Estimated by a model fitted to DFT

crystal; functional; remark; work of separation [J/m2]
paraelectric BaAl2O4 (0001) on a cubic CdTe (111)B substrate; ML-predicted r²SCAN+rVV10; -; 0.8
hexagonal HfB2 (10-11) on a cubic GaSb (111)A substrate; ML-predicted r²SCAN+rVV10; this method failed a lab check: work of separation; 1.8